crystal, symmetry, system, method, remark, VBM depth below vacuum [eV]
(001)-oriented AgMg2AlS4 surface, "I-42m, tetragonal", from the bulk band edges, ML-r²SCAN, -, 7.3
(100)-oriented Ra3LaP3 surface, "P213, cubic", from the bulk band edges, ML-r2SCAN+rVV10, -, 2.9
(100)-oriented NiAs2S4 surface, "P4/nnc, tetragonal", from the bulk band edges, ML-r²SCAN, -, 5.5
Rb3MgScHfO6, P-6c2, "(0001) surface, from the bulk band edges", ML-HSE, -, 2.2
LaBF6, R-3, "(01-12) surface, from the bulk band edges", ML-HSE, -, 11.2
(010)-oriented Cs2LaSm4InS10 surface, "P1, triclinic", from the bulk band edges, ML-HSE, 4f levels left out, 5.5
Bi2Cu3O6, R-3m, "(0001) surface, from the bulk band edges", ML-r2SCAN+U, -, 4.2
LuBi3O6, P21/c, "(010) surface, from the bulk band edges", ML-HSE, -, 5.7